# Learned estimates of DFT results for materials that may not exist (not simulated directly)

[ML-r2SCAN+rVV10] InSb(110) (F-43m) deposited on HgIn(11-20) (R-3m): d_min (film–substrate) = 2.88 Å